Li4TaV3O12 (space group R3), Li migration by the vacancy mechanism, charge: 1, path: the easiest by ML-HSE06 on a learned potential's paths → migration energy ΔEm 0.97 eV
TaAg3TeSe3 (space group R3m), Ag diffusing interstitially, ion charge: 1, path: the easiest by ML-r²SCAN on a learned potential's paths → migration energy ΔEm 0.19 eV
luzonite-type Ga3InAs4, Ga diffusing interstitially, ion charge: 3, path: the easiest by ML-HSE06 on a learned potential's paths → migration energy ΔEm 1.00 eV
BaRa2Se3 (space group P63/m), Se migration by the vacancy mechanism, charge: -2, path: the easiest by ML-HSE06 on a learned potential's paths → migration energy ΔEm 1.28 eV